About these data: all values are estimated by a machine-learned model of the named method and are neither calculated nor measured. Some random noise has been added.

Turning to Br on S's site next to C on S's site in 2H-MoS2 (P63/mmc), the estimated HSE complex binding energy for neutral pair from neutral constituents (positive = bound) amounts to 1.03 eV.
Note that the estimated HSE pairing energy for neutral pair from neutral constituents (> 0 is attractive) for the ruthenium–boron complex (Ru_Ge–B_Ge) in Ge is 0.23 eV.
For a vacancy of Se next to interstitial Ag in zinc-blende ZnSe (F-43m), the association energy (energy cost of separating the pair) for neutral defects expected from estimated HSE is 2.11 eV.
Modelling the complex formed by Cu at an interstitial site and O at an interstitial site in diamond-cubic germanium (Fd-3m) with estimated HSE, one finds that the binding energy (positive if bound) for neutral pair from neutral constituents is 0.4 eV.
Using estimated r²SCAN, we find that the relaxed work of separation (cost per unit area of detaching the film, with the impurity on the more favourable face) for the Zn (0001)/C-terminated tungsten carbide-type WC (0001) boundary decorated with 13.7 atoms of hydrogen per square nanometre (remark: not checked against measurements) is 0.1 J m-2.
